| Formula | Space group | Theory | Remark | Predicted band-gap energy [eV] |
|---|---|---|---|---|
| Ti2FeIr | P4/mmm, No. 123 | ML-r2SCAN | - | 0.00 |
| Li4Mg2FeNi2F15 | P1, No. 1 | ML-r²SCAN+U | - | 3.11 |
| NbCu3RuO9 | Fm-3m, No. 225 | ML-r²SCAN+U+rVV10 | - | 0.00 |
| AgHoGeO4 | Pnma, No. 62 | ML-r2SCAN | 4f levels left out | 2.10 |